Ge(SO4)2(010) surface (space group C2/c) was studied in ML-r2SCAN+rVV10, where its IP equals 9.48 eV.
Cu3VSe2S2(110) surface (space group Cmm2) was studied in ML-r²SCAN, where its IP equals 4.52 eV.
The (100) surface of Li2TiCu2SiTe6 (space group P21/c) was studied in an ML model of the study of adsorption in HSE06 (starting from r2SCAN's structures), where its energy of chlorine adsorption with the Heyd–Scuseria–Ernzerhof (HSE06) functional equals -0.15 eV.
Within ML-r²SCAN, the Ni3Co/a-HfO2 interface (remark: a learned potential made the glass; this method failed a lab check) is found to have an effective work function (EWF) of 4.31 eV.